Output of a DFT surrogate for known or invented materials:

ML-r2SCAN+rVV10 with HSE06 band edges run on ML GeS/IrTe2 interface (remark: this method failed a lab check) finished: electron barrier = 1.7 eV
ML-DFT (r2SCAN) run on Au2 B1 N1(01-18) (No. 166) finished: surface energy = 0.6 J/m2
ML-hybrid DFT (HSE06) run on Ca(OH)2 (C2/c) finished: electronic permittivity = 2.6
ML-DFT (r2SCAN) run on S5 Ta14 (No. 10) finished: estimated band gap = 0.0 eV
ML-DFT (r2SCAN) run on Ba1 Ge1 O6 Te1 (No. 146) finished: mean lattice thermal conductivity with one isotope of each element at 300 K by the Boltzmann equation in r2SCAN = 7 W/(m K)
ML-DFT (r2SCAN) run on Au1 Cu4 Th1 (No. 216) finished: bulk modulus = 140 GPa
ML-HSE06 + SOC run on Mg0.1875Zn0.8125O/In0.0625Al0.875Ga0.0625N, (0001) orientation, at the in-plane lattice constant of GaN (remark: this method failed a lab check) finished: electron barrier from the first layer into the second = 1.0 eV
ML-r2SCAN with hybrid band edges run on film of a-Ho0.6Si0.4O1.24P0.31 on GaN (remark: a learned potential made the glass; this method failed a lab check; 4f levels left out) finished: electron barrier = 2.1 eV